{"compound": "Sr2VBr4", "space_group": "I4/mmm", "method": "ML-r²SCAN+U", "shear modulus [GPa]": 13.1}
{"compound": "Cu2MgIn2S5", "space_group": "C222", "system": "(310) surface", "method": "ML-r²SCAN+rVV10", "surface energy [J/m²]": 0.72}